Surrogate-model predictions

- monoclinic hafnium oxide [P2_1/c, #14], tellurium dopant on an oxygen site complexed with interstitial vanadium: estimated DFT-HSE06 Eb (positive = bound) for (Te_{O}-vanadium_{i})^2- formed from Te_{O}^0 + vanadium_{i}^2- 0.86 eV
- SiC [P63mc], interstitial Mo diffusion, 4H, charge +4: ML-predicted r2SCAN migration energy 2.76 eV